Task: estimate the ML-DFT (r2SCAN) result for amorphous Al53Co47 oxide (remark: a learned potential made the glass).
Answer: low-frequency dielectric constant 10.8

Task: estimate the ML-DFT (r2SCAN) result for orthorhombic Nd₄SiO₈ (F222) (remark: 4f levels left out).
Answer: predicted E_gap 4.58 eV

Task: estimate the ML-DFT (r2SCAN) result for orthorhombic ordered Sr₀.₅Ca₀.₅As₂ (Immm).
Answer: unscreened plasma frequency 3.40 eV

Task: estimate the ML-r2SCAN+rVV10 result for rhombohedral KNp₂CuS₄ (R3) (remark: without LO-TO splitting).
Answer: highest-frequency Γ mode without LO–TO splitting 302 cm-1